# Neural-network predictions for materials that may not exist (not calculations)

ML-r²SCAN+rVV10 run on ZrSiN glass (atomic ratio Zr:Si:N = 40:38:22, density 3.256 g/cm³) (remark: a learned potential made the glass) finished: formation energy per atom (E_form) = -0.58 eV per atom
ML-DFT-r2SCAN run on PrHgTl (P63/mmc) finished: G-modulus = 30.8 GPa
ML-r²SCAN+rVV10 run on Re6H11Pb3S3N17 (P-1) finished: hole eff. mass = 5.5 m0
ML-r²SCAN+rVV10 run on Cmcm Nb2B3(010) on a Fm-3m SrO(100) substrate, fit 2 (remark: this method failed a lab check) finished: ideal work of separation (W_sep) = 1.19 J m⁻²
ML-DFT-r2SCAN run on Zr10Fe3Si7GeTe(0001) surface (R-3m) finished: vacuum work function = 4.52 eV
ML-DFT-r2SCAN run on NiInSe2 (I-42d), neutral Ni monovacancy (VNi), nickel chemical potential at its upper limit finished: defect formation energy = 0.22 eV
ML-HSE06 with spin–orbit coupling run on interface of AlP0.125As0.875 with AlP (substrate: In0.17Ga0.83As(110)) (remark: this method failed a lab check) finished: band offset VBM(first layer) − VBM(second layer) = 0.29 eV
an ML model of a dielectric-dependent hybrid with spin–orbit coupling run on interface of LaY0.5Al0.5O3 with AgSbO3 (substrate: NdScO3(001)) (remark: this method failed a lab check) finished: band offset CBM(second layer) − CBM(first layer) = -4.04 eV
ML-r²SCAN+rVV10 with HSE06 band edges run on HfN(100)/1L-PdSe2 (remark: this method failed a lab check) finished: electron Schottky barrier = 1.00 eV
ML-r²SCAN+rVV10 run on Rh(111) coating on SnO2(100) (rutile type) (remark: this method failed a lab check) finished: separation work = 1.75 J m⁻²
ML-DFT-HSE06 run on MgSeO4 (Cmcm), N atom occupying an O lattice site (NO) (remark: further charges may be stable) finished: (+1/0) defect level above the top of the valence band = 1.73 eV
ML-DFT-r2SCAN run on Ti13.4Nb11.6W3Si2.4O69.6 glass (remark: a learned potential made the glass) finished: static dielectric constant = 21.2
ML-DFT-r2SCAN run on CsRbLa2Pt2O6(001) surface (C2/m) finished: surface energy = 0.32 J m⁻²
ML-r²SCAN+rVV10 with HSE06 band edges run on R-3m Sb(01-15) deposited on F-43m InP(110) (remark: this method failed a lab check) finished: electron Schottky barrier = 0.47 eV
ML-DFT-r2SCAN run on Sr3Pt7In2 (R-3c) finished: G-modulus = 48.4 GPa
ML-DFT-r2SCAN run on Os on top of 4H-SiC(0001) finished: energy per unit interface area = 1.93 J m⁻²
ML-DFT-HSE06 run on MnF2 (Fm-3m) finished: electronic contribution to the dielectric constant = 2.41
ML-DFT-HSE06 run on Si2Hg3Se (Cmcm) finished: predicted VBM–CBM gap = 0.00 eV
ML-r²SCAN with HSE06 band edges run on YH2 on top of c-BN(001) (remark: this method failed a lab check) finished: electron Schottky barrier = 2.95 eV
ML-r²SCAN+rVV10 with HSE06 band edges run on P63/mmc Nb2GaC(0001) on I41/a HfGeO4(001) (remark: this method failed a lab check) finished: electron Schottky barrier = 1.62 eV
ML-r²SCAN+rVV10 run on InAl4P5 (C2221), (510) surface finished: ionization energy = 5.88 eV
ML-r²SCAN+U run on BaTl2Fe3B3N3O18 (R3) finished: ΔE_f = -1.55 eV per atom
ML-r²SCAN+rVV10 run on Sb2TeS2 (P21/c) finished: mean κ_lat at room temperature with no phonon–isotope scattering (r2SCAN phonon BTE) = 1.26 W/m·K
ML-r²SCAN+rVV10 run on Ca2PdGa (R3m), gallium–palladium anti-site defect pair, charge: 0 finished: energy required to interchange two atoms on nearby lattice sites = 0.34 eV
ML-DFT-HSE06 run on amorphous Si20Ge4S76 (remark: a learned potential made the glass) finished: predicted energy gap excluding band tails = 3.51 eV
ML-DFT-r2SCAN run on HfTi2TcC4(10-12) surface (P63/mmc) finished: vacuum work function = 4.14 eV
ML-DFT-r2SCAN run on Li3AlF6 (C2/m), T/K = 300 finished: lattice contribution to thermal conductivity in the isotopically pure limit = 3.5 W/m·K
ML-DFT-HSE06 run on Al4SeS2O(11-20) surface (R3m), from the bulk band edges finished: ionization energy = 5.66 eV
an ML model of a learned potential run on glassy Ta0.44Al0.39Si0.11Sr0.06O1.96 finished: density = 5.13 g/cm^3
ML-r²SCANh run on Sr3Si2O7 (I4/mmm) (remark: without LO-TO splitting) finished: highest-frequency Γ mode without LO–TO splitting = 758 cm⁻¹
ML-DFT-r2SCAN run on CaFeMg (Imm2) finished: B_0 = 38.9 GPa
ML-r²SCAN+rVV10 run on amorphous Ge64Zr21Ta15 oxide (remark: a learned potential made the glass) finished: modulus of elasticity in tension = 67 GPa